Surrogate-model predictions

BiVO$_4$(010) [C2/c] deposited on TiS$_3$(001) [P2$_1$/m] was studied in surrogate r²SCAN+rVV10, where its work of separation per unit area equals 0.3 J m-2.
CaCN$_2$(01$\bar{1}$2) [R$\bar{3}$m] deposited on BiOF(001) [P4/nmm] was studied in surrogate r²SCAN+rVV10, where its work of separation per unit area equals 0.8 J m-2.
Within surrogate r²SCAN+rVV10, P63/mmc Ti2GaN(0001) on P63/mmc Cr2AlC(0001) is found to have a work of separation per unit area of 5.7 J m-2.
Within surrogate r²SCAN+rVV10, ZnV$_2$O$_6$(001) [C2/m] deposited on Y$_2$SiO$_5$(20$\bar{1}$) [C2/c] is found to have a work of separation per unit area of 1.2 J m-2.
W(100) [Im$\bar{3}$m] deposited on MgCN$_2$(01$\bar{1}$2) [R$\bar{3}$m] was studied in surrogate r²SCAN+rVV10 (remark: this method failed a lab check: work of separation), where its work of separation per unit area equals 2.1 J m-2.
Within surrogate r²SCAN+rVV10, Pm-3m YbHg(111) on Pa-3 PdAs2(111) is found to have a work of separation per unit area of 2.7 J m-2.
Zr$_2$InN(0001) [P6$_3$/mmc] deposited on Nb$_5$Si$_3$(101) [I4/mcm] was studied in surrogate r²SCAN+rVV10, where its work of separation per unit area equals 3.9 J m-2.
Within surrogate r²SCAN+rVV10, LaGaO$_3$(001) [Pnma] deposited on CdSe(110) [F$\bar{4}$3m] is found to have a work of separation per unit area of 0.7 J m-2.